Surrogate-model predictions

estimated r2SCAN+rVV10 predicts that Cmce CoGe2(111) on P63/mmc RhTe(10-10) has a work of separation W_sep of 1.64 J m-2.

estimated r2SCAN+rVV10 predicts that I4/mmm NbPd3(112) on Im-3m Ta(110) has a work of separation W_sep of 4.59 J m-2.

estimated r2SCAN+rVV10 predicts that R-3m RbTmS2(0001)/I4/mmm Sr4P2O(110) has a work of separation W_sep of 0.76 J m-2.

estimated r2SCAN+rVV10 predicts that Cmcm Nb2B3(010)/Pmn21 copper zinc silicon sulfide (110) (remark: this method failed a lab check: work of separation) has a work of separation W_sep of 2.02 J m-2.

estimated r2SCAN+rVV10 predicts that P63/mmc beryllium(0001)/P63mc aluminum nitride (0001)A (remark: this method failed a lab check: work of separation) has a work of separation W_sep of 3.16 J m-2.

estimated r2SCAN+rVV10 predicts that Pm-3m NbRh3(100) on P6/mmm HfB2(0001) has a work of separation W_sep of 6.33 J m-2.

estimated r2SCAN+rVV10 predicts that P6/mmm LaGa2(10-11)/I41md niobium phosphide (101) has a work of separation W_sep of 2.19 J m-2.

estimated r2SCAN+rVV10 gives P6/mmm LaCu2(10-11)/Cmc21 tungsten diphosphide (010) a work of separation W_sep of 2.24 J m-2.

estimated r2SCAN+rVV10 predicts that Cmcm BaPd(010) on P4/mmm BaNb7O9(001) has a work of separation W_sep of 0.94 J m-2.

estimated r2SCAN+rVV10 gives P4/mmm iron platinum (100)/Fm-3m sodium iodide (100) (remark: this method failed a lab check: work of separation) a work of separation W_sep of 0.72 J m-2.

estimated r2SCAN+rVV10 gives P63/mmc Ti2AlC(0001) on Pnnm OsP2(010) (remark: this method failed a lab check: work of separation) a work of separation W_sep of 5.54 J m-2.

estimated r2SCAN+rVV10 gives a chromium(110) coating on α-silicon nitride-type silicon nitride (0001) (remark: this method failed its lab check) a work of separation W_sep of 3.16 J m-2.

estimated r2SCAN+rVV10 predicts that Fd-3m HfMo2(100) on Pnma PtSi(100) has a work of separation W_sep of 4.85 J m-2.

estimated r2SCAN+rVV10 predicts that Fm-3m ThN(100) on Fd-3m Bi2Ir2O7(100) has a work of separation W_sep of 4.29 J m-2.

estimated r2SCAN+rVV10 gives an aluminum(111) coating on rutile-type titanium dioxide (101) (remark: this method failed a lab check: a work of adhesion's change between two substrates) a work of separation W_sep of 1.29 J m-2.

estimated r2SCAN+rVV10 gives P-3m1 platinum diselenide (0001)/I4/mcm ditantalum boride (211) a work of separation W_sep of 1.93 J m-2.